This document contains no calculations or measurements, only machine-learned estimates of what each named method would give. Some random noise has been added.

The value we adopt for the ML-predicted r2SCAN film-substrate work of separation (including relaxation, with the impurity remaining on the surface where it is more stable) of Mo(110) bonded to polar orthorhombic hafnia-type ZrO2(210) with 5.2e14 P atoms per square centimetre in between (remark: not checked against measurements) is 0.6 J/m2.
According to ML-predicted r2SCAN, the segregation energy for the Sn_Si substitutional defect at the buried interface of Nb3Au2-covered SiGe(110) (remark: an idealized interface) equals -0.48 eV.
For Se on the Ge sublattice adjacent to As on a host lattice site in germanium, the ML-predicted HSE06 binding energy (drop in energy from two distant neutral defects to one neutral pair) is about 0.80 eV.
Method: ML-predicted HSE06; property: trap binding energy (last interstitial only, all species neutral, positive if trapped); structure: the defect in Ge (Fd-3m) made by adding a single Cr interstitial to a single B2V defect; value: about 4.1 eV.
If ML-predicted HSE06 is used for In substituting for Si next to an extra Pt atom between lattice sites in SiGe (F-43m), the resulting binding energy (cost of moving the two defects far apart, all species neutral) is 1.27 eV.
The predicted neutral binding energy (referenced to the two isolated neutral defects, positive if pairing is favoured) for Ga2O3 containing one Mg atom in place of a host Ga atom and a single Ag atom replacing Ga as nearest neighbours, using ML-predicted HSE06, is about 0.2 eV.
If ML-predicted HSE06 is used for a complex of an interstitial Co atom and one Ni atom in an interstitial position at nearest-neighbour separation in anatase TiO2, the resulting pair binding energy (neutral charge states, negative if unbound) is about 0.8 eV.
With exchange and correlation described by ML-predicted HSE06, the neutral-pair binding energy (positive when the pair is more stable than its separate neutral parts) for the Ga-on-In substitution as a nearest neighbour of Cl occupying one O site in bixbyite In2O3 is about 0.83 eV.
Q: What is the ML-predicted HSE06 defect binding energy (pair and separate parts all uncharged, positive means bound) for the 1NN complex of Pd at an interstitial site with a single S interstitial in germanium? A: about 0.94 eV.
According to ML-predicted r2SCAN, the segregation energy per dopant atom for an extra Cl atom between lattice sites at the interface of Si(111) with an overlayer of Hf5Si3 (remark: an idealized interface) equals -2.6 eV.
For reference, the ML-predicted HSE06 complex binding energy (sum of the two neutral formation energies minus that of the neutral pair) for a single Li interstitial with one Al atom in an interstitial position as its nearest neighbour in SnO (P4/nmm) is about 0.6 eV.
In the case of As occupying one Ge site with H substituting for Si as its nearest neighbour in SiGe, ordered as zinc blende (the real alloy is random), the binding energy (drop in energy from two distant neutral defects to one neutral pair) from ML-predicted HSE06 is 2.10 eV.
ML-predicted HSE06 | the Hf-on-Ge substitution next to Y at a site normally held by Ge in SiGe | complex binding energy (sum of the two neutral formation energies minus that of the neutral pair) | about 2.0 eV
With ML-predicted HSE06, the binding energy (energy released when two neutral defects form a neutral pair) for interstitial S paired with an empty Ge lattice site at nearest-neighbour distance in germanium is about 2.8 eV.
